Surrogate-model predictions for possibly hypothetical materials:

ML-r2SCAN with HSE06 band edges run on MgAs2 (I4_122, tetragonal), Bi_As (remark: further charges may be stable) finished: transition level above valence band (0/-1) = 1.68 eV
ML-r2SCAN run on SrY2Al8C8 (P2/m, monoclinic), (001) surface finished: ionization potential = 1.55 eV
ML-r2SCAN run on a-SiO2/a-HfO2 interface with Sn–Na oxide interlayer (cation ratio 75:25) (remark: a learned potential made the glass; this method failed a lab check; the HfO2 is largely crystalline) finished: threshold shift = -0.449 V
ML-r2SCAN run on SrPtAg (P2_1/c, monoclinic) finished: predicted band gap = 0.00 eV
ML-r2SCAN+rVV10 run on Na2TlPuBr6 (R3, rhombohedral), (0001) surface finished: ionization potential = 5.35 eV
ML-r2SCAN+rVV10 run on amorphous Sr45Si38B17 oxide (remark: a learned potential made the glass) finished: Young's modulus = 57 GPa
ML-r2SCAN+rVV10 run on amorphous Sn66Zn19Mg15 oxide (remark: a learned potential made the glass) finished: density = 6.10 g/cm³
ML-r2SCAN+rVV10 run on amorphous S64In18Zn18 oxide (remark: a learned potential made the glass) finished: formation energy = -1.86 eV/atom
ML-r2SCAN and r2SCAN+rVV10 run on Cs6Cd2Ge3Se11 (P-3, trigonal) finished: electronic permittivity = 4.48
ML-HSE06 run on Be3PN (Pm-3m) finished: predicted band gap = 1.47 eV
ML-r2SCAN+rVV10 run on Dy2Se9 (C2/c, monoclinic) (remark: 4f levels left out) finished: predicted band gap = 0.84 eV
ML-GW (G0W0@r2SCAN) run on P2O5 (P4_12_12, tetragonal) finished: predicted band gap = 8.63 eV
ML-r2SCAN with HSE06 band edges run on SrZn2(AsO4)2 (P2_1/c, monoclinic), C_O (remark: further charges may be stable) finished: transition level above valence band (0/-1) = 3.97 eV
ML-DD-RSH-CAM run on KNiO2 (P-1), O vacancy (remark: further charges may be stable) finished: transition level above valence band (+1/0) = 2.12 eV
ML-HSE06 run on NO2 (P-1, triclinic), (02-3) surface, from the bulk band edges finished: ionization potential = 8.14 eV
ML-r2SCAN run on La2ZnO4 (C2/m, monoclinic), 300 K finished: isotopically pure lattice thermal conductivity = 2.79 W/(m K)
ML-r2SCAN+rVV10 with HSE06 band edges run on Pd(111)–LaPO4(010) (monazite structure) interface finished: electron barrier = 4.29 eV
ML-DD-RSH-CAM run on Y2Si2Se7 (P2_1/m, monoclinic), Zr_Y (remark: further charges may be stable) finished: transition level above valence band (0/-1) = 2.54 eV
ML-r2SCAN+rVV10 run on La2Ag2Te7Rh4Pb (I4/mmm, tetragonal) finished: formation energy = -0.72 eV/atom
ML-r2SCAN run on amorphous Si70Al25O5 at 2.220 g/cm³ (remark: a learned potential made the glass) finished: static dielectric constant = 15.2
ML-r2SCAN run on Ir6Zn5Sn (Immm, orthorhombic), (100) surface finished: surface energy = 1.85 J/m2
ML-r2SCAN run on ScRuRhSi2 (I-4m2, tetragonal) finished: shear modulus = 88 GPa
ML-r2SCAN with HSE06 band edges run on LaVO4 (I4_1/amd, tetragonal), Nd_La, at the defect's most favorable μ limit (remark: further charges may be stable) finished: formation energy with Fermi level in mid gap = 0.07 eV
ML-BEEF-vdW, on RPBE's structures run on Mg10Zn15Cu2Ni3 (R3m, rhombohedral), (01-18) surface finished: adsorption energy of O by BEEF-vdW = -1.35 eV
ML-r2SCAN+rVV10 with HSE06 band edges run on W(110) on BiOCl(001) (matlockite structure) finished: electron barrier = -0.11 eV
ML-HSE06 run on Bi3VO7 (C222_1, orthorhombic) finished: predicted band gap = 1.84 eV
ML-r2SCAN run on VGe2 on AlGaSb2(110) finished: interface energy = 1.07 J/m²
ML-r2SCAN+rVV10 with HSE06 band edges run on In(101)–CdF2(110) (fluorite structure) interface finished: electron barrier = 0.26 eV
an ML model of a dielectric-dependent hybrid+SOC run on SrSnO3/Ba0.5Pb0.5SnO3 on BaSnO3(001) (remark: this method failed a lab check) finished: electron barrier from the first layer into the second = -0.50 eV
an ML model of a dielectric-dependent hybrid+SOC run on β-(Al0.25Ga0.75)2O3/β-AlIn0.5Ga0.5O3 heterojunction grown on β-Al0.75Ga1.25O3(−201) (remark: this method failed a lab check) finished: electron barrier from the first layer into the second = -0.14 eV
ML-r2SCAN run on YNi5B2 (Immm, orthorhombic) finished: plasma frequency = 4.01 eV
ML-r2SCAN with HSE06 band edges run on 6H-SiC(0001) with a PdTe overlayer (remark: this method failed a lab check) finished: electron barrier = 0.99 eV